Machine-learning estimates, not calculations

We ran surrogate r²SCAN+rVV10 on Fd-3m ScNi2(111) on P63/mmc Li3As(0001) (remark: this method failed a lab check: work of separation) and found that its work of separation is 1.7 J/m².